compound & symmetry & theory & Im ε_inter at ħω = 5 eV \\
\hline
Mg7Ga2Sn4Pd5 & Pbam & ML-r2SCAN & 5.3 \\